Surrogate-model predictions

Calculations on Ga substituting for P paired with the Ni interstitial at nearest-neighbour distance in zinc-blende InP with ML-predicted HSE06 yield a binding energy with pair and constituents neutral of 0.84 eV.